# ML estimates for known or invented materials (not simulated directly)

ML-r2SCAN meta-GGA predicts that Hf2InGaGe2BN (space group Cmmm) has a formation energy of -0.6 eV atom⁻¹.